Crystal; Symmetry; Functional; Remark; Result
Lu4Cu4O4Se3S; P4mm; ML-r2SCAN; -; vibrational free energy at 1000 K -377 meV/atom
ScIrF6; R-3, rhombohedral; ML-r2SCAN; -; transverse sound velocity 2.18 km s⁻¹
CeV3Te4Se3; P3m1, trigonal; ML-r2SCAN+rVV10; -; energy of the lowest non-ferromagnetic order relative to the ferromagnetic state 7 meV per magnetic atom
LaBiMgSiO6; R3, rhombohedral; ML-r2SCAN+U; -; estimated band gap volume deformation potential -0.87 eV
TaMoN(001) [P4/nmm] covered by In(001) [I4/mmm]; -; ML-r2SCAN+rVV10; -; ΔΦ (film relative to the substrate) 1.38 eV
Na2Pd(SnN)4; P1, triclinic; ML-r2SCAN; -; 66 component of the elastic stiffness tensor in Voigt notation 29.6 GPa
TaY2Ag; I4/mmm, tetragonal; ML-r2SCAN; -; estimated band gap including spin-orbit coupling 0.00 eV
TbSc15Te16; P-3m1, trigonal; ML-r2SCAN+rVV10; -; crystallographic density Dx 5.87 g/cc
melt-quenched amorphous TeO2-PbO (molar ratio 86:14); -; ML-r2SCAN with HSE06's shift; "a learned potential made the glass; this method failed a lab check"; refractive index (633 nm) 2.204
YNiAl11; C2/m, monoclinic; ML-r2SCAN; -; bulk modulus B 93 GPa
C15H16ClPO2Se; P-1, triclinic; ML-r2SCAN with spin–orbit coupling; -; electronic band gap at the r2SCAN+SOC level 3.27 eV
Nb2FeZn; P3, trigonal; ML-r2SCAN; -; R at λ = 550 nm 57.7 %